Approximate values from a learned model for possibly hypothetical materials (not calculations).

YZrN2 (Pnma) | ML-DFT (r2SCAN) | electron-phonon resistivity at 300 K 45.9 μΩ cm
IrAs (P63/mmc) | ML-DFT (PBEsol) | electron-phonon resistivity at 300 K 32.6 μΩ cm
SrAg2In6 (P4/mmm) | ML-DFT (r2SCAN) | electron-phonon resistivity at 300 K 19.7 μΩ cm
C3Pd (Pm-3n) | ML-PBEsol + SOC | electron-phonon resistivity at 300 K 24.1 μΩ cm
Ti3Be4C5 (R-3m) | ML-DFT (r2SCAN) | electron-phonon resistivity at 300 K 14.0 μΩ cm
Si2Ge4Rh3Se3 (P21/m) | ML-DFT (r2SCAN) | electron-phonon resistivity at 300 K 69 μΩ cm
Er3MgN (Pm-3m) | ML-DFT (r2SCAN) | electron-phonon resistivity at 300 K 71 μΩ cm
CaAl2 (Fd-3m) | ML-DFT (r2SCAN) | electron-phonon resistivity at 300 K 10.9 μΩ cm
La6MgZn2 (Immm) | ML-DFT (r2SCAN) | electron-phonon resistivity at 300 K 265 μΩ cm
MgCuBi (F-43m) | ML-DFT (r2SCAN) | electron-phonon resistivity at 300 K 16.6 μΩ cm
WRu2Ir (Cmcm) | ML-PBEsol + SOC | electron-phonon resistivity at 300 K 20.1 μΩ cm
Tm11S14 (C2/m) | ML-DFT (r2SCAN) | electron-phonon resistivity at 300 K 40.1 μΩ cm
Sm9TiNb3 (I4/m) | ML-DFT (r2SCAN) | electron-phonon resistivity at 300 K 190 μΩ cm
MoRu2Cu (Fm-3m) | ML-DFT (r2SCAN) | electron-phonon resistivity at 300 K 21.7 μΩ cm
Sr7ZrAl8Ge2 (R3m) | ML-DFT (r2SCAN) | electron-phonon resistivity at 300 K 85 μΩ cm
Co2Pd (I4/mcm) | ML-PBEsol + SOC | electron-phonon resistivity at 300 K 3.73 μΩ cm
BeCoGe (P63/mmc) | ML-DFT (PBEsol) | electron-phonon resistivity at 300 K 21.3 μΩ cm
Ba2ZnZr7 (P4mm) | ML-DFT (PBEsol) | electron-phonon resistivity at 300 K 80 μΩ cm
LaB2 (P6/mmm) | ML-DFT (r2SCAN) | electron-phonon resistivity at 300 K 35.7 μΩ cm
ZnPtS2 (P-3m1) | ML-PBEsol + SOC | electron-phonon resistivity at 300 K 38.9 μΩ cm
Hf2Mo2C3 (C2/m) | ML-DFT (r2SCAN) | electron-phonon resistivity at 300 K 31.6 μΩ cm
OsIrAl3 (I4mm) | ML-DFT (r2SCAN) | electron-phonon resistivity at 300 K 11.2 μΩ cm
PtSi4 (P3121) | ML-DFT (r2SCAN) | electron-phonon resistivity at 300 K 80 μΩ cm
Zr3Mo2Ge3 (P63/mcm) | ML-DFT (PBEsol) | electron-phonon resistivity at 300 K 85 μΩ cm
La3RuBi (P63/mmc) | ML-DFT (r2SCAN) | electron-phonon resistivity at 300 K 132 μΩ cm
Rb2KCu9In6 (P6/mmm) | ML-DFT (r2SCAN) | electron-phonon resistivity at 300 K 22.1 μΩ cm
LiSrAg2Sb2 (P-3m1) | ML-DFT (r2SCAN) | electron-phonon resistivity at 300 K 29.6 μΩ cm
Zn2Cu12Ni9Rh (R3m) | ML-DFT (PBEsol) | electron-phonon resistivity at 300 K 6.9 μΩ cm
NiRuAg2 (P4/mmm) | ML-DFT (PBEsol) | electron-phonon resistivity at 300 K 8.2 μΩ cm
CrCo4Cu4Ni2 (Pmmn) | ML-DFT (r2SCAN) | electron-phonon resistivity at 300 K 12.2 μΩ cm
Zr3N2 (C2/m) | ML-DFT (PBEsol) | electron-phonon resistivity at 300 K 46.4 μΩ cm
VCuGe2 (P4/nmm) | ML-DFT (r2SCAN) | electron-phonon resistivity at 300 K 43.7 μΩ cm